Approximate values from a learned model for known or invented materials (not simulated directly)

We ran ML-r2SCAN on In and Nb on each other's sites in InNbO4 in P2/c (charge: 0) and found that its ΔE for site exchange of a nearby atom pair is 1.19 eV.
When the Ge(110)–YAu interface is calculated with ML-r2SCAN, the interfacial energy γ is -0.16 J/m².